Estimates from a network trained on simulations for known or invented materials (not simulated directly).

Task: estimate the ML-r2SCAN result for ZnYCaGe (space group F$\bar{4}$3m).
Answer: CIELAB lightness L* 77.3

Task: estimate the ML-r2SCAN result for Li8As2Te (space group Immm) (at 300 K).
Answer: frequency at 50% cumulative lattice thermal conductivity 53.0 cm^-1

Task: estimate the ML-r²SCAN+rVV10 result for SnZnSe$_3$ (space group I$\bar{4}$2d).
Answer: Young modulus 52 GPa

Q: What does ML-r2SCAN give for AuPdPtLa$_2$ (space group P4/nmm)?
A: The atomisation energy per atom including spin-orbit effects is 5.05 eV/atom.

Task: estimate the ML-r2SCAN result for Cd4Be3Ge3O12Se (space group P-43n).
Answer: electron polaron stabilization energy 89 meV

Task: estimate the ML-r²SCAN+rVV10 result for CaSr$_2$BaSb$_2$O (space group I4mm).
Answer: ΔE(VB1–VB2) 0.000 eV

Q: What does ML-r2SCAN give for FeB$_2$Se$_4$ (space group P$\bar{4}$3m)?
A: The Poisson's ratio σ is 0.230.

Task: estimate the ML-r2SCAN result for Pt$_2$Rh$_4$Mg$_2$B (space group I4/mmm).
Answer: Debye temperature θ$_D$ 382 K